Formula, Symmetry, Functional, Estimated band gap [eV]
C36H36V2O2S2Nb, "P1, #1", ML-r2SCAN+rVV10, 1.3